Estimates, from a fitted model

Columns: ML-estimated formation enthalpy [eV/atom]; ML-estimated modulus of compression [GPa]; ML-estimated thermal conductivity [W/(m K)]; ML-estimated Debye temperature [K]; ML-estimated volume per atom V₀ [Å³ per atom]
NaH2ClO = -1.46 23 1.85 328 13.7
Ni3N2 = 0.03 200 28.5 458 9.2
Cu2Pd7 = -0.06 180 74 287 14.2
LiNbN2 = -1.08 140 7.6 543 10.5
YOI = -3.02 38 3.53 223 24
Br3AsO4 = -0.53 13 1.93 161 21
LaSb3 = -0.75 51 11.8 207 29
Be3As2 = -0.28 80 16.2 495 14.3
Rb2NaNdCl6 = -2.43 20 0.81 192 31
Gd3HgI11 = -1.32 15 0.472 110 41
BaV6Co3RuO21 = -2.18 76 2.36 379 13.4
CoCu = 0.07 150 106 386 11.5
Hg2P = 0.03 39 6.8 123 23
tetragonal ZrB4 (P4/mbm) = -0.65 230 67 923 9.1
LaPb = -0.74 52 11.6 176 32
Ni2SnP2Se2O15 = -1.56 68 2.95 424 12.4
O3Ru = -0.81 90 10.4 437 11.7
FMn2 = -1.32 80 7.5 395 13.0
Na8Nb6O19 = -2.65 90 2.47 476 12.3
NiFeO2 = -1.37 160 10.8 481 10.0
Mn2.1Fe0.9N1.95 = -0.38 140 9.7 479 10.4
Cs4Se2H4W5O23 = -1.87 36 0.97 229 15.4
SrAl2As2O7 = -2.60 57 2.18 359 15.4
Y0.4Ho0.6H1.88 = -0.77 80 37.4 417 11.8
NiH2 = 0.01 140 40.3 589 5.8
Ag5P = 0.01 90 31.6 190 17.1
Dy5Sb3 = -1.11 69 5.8 224 27
Cs3Sr2Br7 = -2.31 16 0.71 135 41
Zr1.98V0.02C3 = -0.68 210 19.1 683 12.0
DyAg6Sn6 = -0.16 74 18.5 201 22
Tm2Ti3N6 = -1.77 200 6.0 541 11.5
Ba3BAs3O12 = -2.48 67 1.75 346 15.5